Estimates, from a fitted model

Columns: ML-estimated energy gap [eV]; ML-estimated enthalpy of formation from the elements [eV/atom]; ML-estimated highest phonon frequency ω_max [cm-1]; ML-estimated volume per atom [Å³ per atom]
Cs₂AgBi₀.₃₃Sb₀.₆₇Br₆ | 2.14 -1.23 189 35.9
P₅ZnSn₄Co | 0.70 -0.26 372 20.5
Cu₂Cd₀.₃Mn₀.₇GeS₄ | 2.06 -0.57 403 19.47
Mg3In3AsP4 | 1.49 -0.52 348 22.9
La₃CuSiSe₇ [P6₃] | 2.13 -1.65 408 25.0
Eu0.51Sr0.49O | 1.72 -3.16 288 17.04
SnFe2S4 | 0.78 -0.51 363 19.61
YSLuO₂ [Cmc2₁] | 4.44 -3.58 511 16.19
TeSi₂H₆ [P4₃2₁2] | 4.13 0.00 2594 16.39
CoBr0.06I1.94 | 3.40 -0.35 228 31.3
NdOAsSe₂ | 1.18 -1.68 508 21.8
barium neodymium cadmium oxide (BaNd₂CdO₅) | 3.91 -3.03 597 15.87
titanium platinum nickel germanide (TiPt₀.₉₈Ni₀.₀₂Ge) [F4̄3m] | 1.39 -0.89 263 17.29
CsSn₀.₃Ge₀.₇Br₃ | 2.23 -1.31 196 36.6
Dy₃TeAg₅GeSe₁₂ | 1.09 -0.81 254 24.1
AgYbTiSe4 | 0.74 -1.23 271 23.3